Q: What does ML-DFT-r2SCAN give for HfRh4Sn3 [Pmmm]?
A: The absorption of a small sphere in water (700 to 1350 nm) is 5.41 μm²/μm³.

Task: estimate the ML-DFT-r2SCAN result for BaPt2IrSn [P-4].
Answer: absorption of a small sphere in water (700 to 1350 nm) 5.20 μm²/μm³

Task: estimate the ML-DFT-r2SCAN result for La2PdAg [P2_1/m].
Answer: absorption of a small sphere in water (700 to 1350 nm) 6.85 μm²/μm³

Q: What does ML-DFT-r2SCAN give for NdFeGe [P4/nmm]?
A: The absorption of a small sphere in water (700 to 1350 nm) is 6.14 μm²/μm³.